Machine-learning estimates, not calculations

estimated r²SCAN+rVV10 gives Nb21S8 (110) grown on Tm (10-10) a work of separation W_sep of 3.18 J/m2.
estimated r²SCAN+rVV10 predicts that TmIn3 (111) grown on Ni2B (110) has a work of separation W_sep of 3.31 J/m2.
estimated r²SCAN+rVV10 gives CaTi2O4 (010) grown on Cs2P3 (001) (remark: this method failed a lab check: work of separation) a work of separation W_sep of 0.34 J/m2.
estimated r²SCAN+rVV10 gives Zr(0001) on LaInO3(001) (orthorhombic perovskite structure) (remark: this method failed a lab check: a work of adhesion's change between two substrates) a work of separation W_sep of 3.93 J/m2.
estimated r²SCAN+rVV10 predicts that Ni3Si (111) grown on YGa2 (0001) has a work of separation W_sep of 3.31 J/m2.
estimated r²SCAN+rVV10 gives NiSi (001) grown on CsCuO (100) (remark: this method failed a lab check: work of separation) a work of separation W_sep of 1.48 J/m2.
estimated r²SCAN+rVV10 gives CoSi2 (111) grown on VIr3 (110) a work of separation W_sep of 4.42 J/m2.
estimated r²SCAN+rVV10 gives YSF (0001) grown on CaMg2N2 (0001) a work of separation W_sep of 0.97 J/m2.
estimated r²SCAN+rVV10 gives tetragonal YSi2 (103) grown on PbI2 (0001) (remark: this method failed a lab check: work of separation) a work of separation W_sep of 0.24 J/m2.
estimated r²SCAN+rVV10 predicts that R-3m Sr2NI(11-20) on P63mc KSnAs(10-10) has a work of separation W_sep of 0.73 J/m2.
estimated r²SCAN+rVV10 predicts that hexagonal Co (0001) grown on RbSmS2 (0001) (remark: this method failed a lab check: work of separation) has a work of separation W_sep of 0.36 J/m2.
estimated r²SCAN+rVV10 predicts that Ta3AlC2 (0001) grown on HfSi2 (010) has a work of separation W_sep of 5.22 J/m2.
estimated r²SCAN+rVV10 gives TiSi (110) grown on CuGaS2 (110) (remark: this method failed a lab check: work of separation) a work of separation W_sep of 1.56 J/m2.
estimated r²SCAN+rVV10 gives AcH2 (110) grown on BaMg2P2 (0001) (remark: this method failed a lab check: work of separation) a work of separation W_sep of 0.97 J/m2.
estimated r²SCAN+rVV10 gives VNi3 (001) grown on VRh3 (100) a work of separation W_sep of 5.41 J/m2.
estimated r²SCAN+rVV10 gives TmMg (110) grown on Co2MnGa (100) a work of separation W_sep of 3.68 J/m2.
estimated r²SCAN+rVV10 gives ZrGe2 (010) grown on Mg (0001) a work of separation W_sep of 2.15 J/m2.
estimated r²SCAN+rVV10 gives RuAl (110) grown on MgRh2O4 (110) (remark: this method failed a lab check: work of separation) a work of separation W_sep of 3.42 J/m2.
estimated r²SCAN+rVV10 gives TiC (100) grown on Mg2Ge (111) (remark: this method failed a lab check: work of separation) a work of separation W_sep of 1.23 J/m2.
estimated r²SCAN+rVV10 gives BaCl2 (100) grown on CdTe (110) a work of separation W_sep of 0.35 J/m2.
estimated r²SCAN+rVV10 predicts that the interface between Au (111) and TiO2-terminated BaTiO3 (001) (remark: this method failed a lab check: a work of adhesion's change between two substrates) has a work of separation W_sep of 0.85 J/m2.
estimated r²SCAN+rVV10 predicts that Hf3AlN (001) grown on MgH2 (110) (remark: this method failed a lab check: work of separation) has a work of separation W_sep of 1.97 J/m2.
estimated r²SCAN+rVV10 gives LiPb (11-20) grown on NdTe (100) a work of separation W_sep of 0.71 J/m2.
estimated r²SCAN+rVV10 gives Pm-3n Mo3Si(100) on P21/m ZrSe3(001) (remark: this method failed a lab check: work of separation) a work of separation W_sep of 2.19 J/m2.
estimated r²SCAN+rVV10 gives Bi (0001) grown on Sb2S3 (100) (remark: this method failed a lab check: work of separation) a work of separation W_sep of 0.25 J/m2.
estimated r²SCAN+rVV10 gives Gd2Ti2O7 (100) grown on ZnAl2S4 (100) a work of separation W_sep of 1.59 J/m2.
estimated r²SCAN+rVV10 gives Gd3BiO3 (100) grown on Si3Ge (110) [diamond structure (100)] a work of separation W_sep of 1.4 J/m2.
estimated r²SCAN+rVV10 gives RuO2 (110) grown on ZnRh2O4 (100) (remark: this method failed a lab check: work of separation) a work of separation W_sep of 1.98 J/m2.
estimated r²SCAN+rVV10 predicts that ScGe (010) grown on SrMoO4 (001) (remark: this method failed a lab check: work of separation) has a work of separation W_sep of 1.41 J/m2.
estimated r²SCAN+rVV10 gives I41/amd Mo2N(101) on Pn-3m Cu2O(110) (remark: this method failed a lab check: work of separation) a work of separation W_sep of 3.68 J/m2.
estimated r²SCAN+rVV10 predicts that TiSi2 (001) (Fddd) grown on BaSnF6 (11-20) (remark: this method failed a lab check: work of separation) has a work of separation W_sep of 0.69 J/m2.
estimated r²SCAN+rVV10 gives bcc W (100) grown on Hf (0001) a work of separation W_sep of 5.52 J/m2.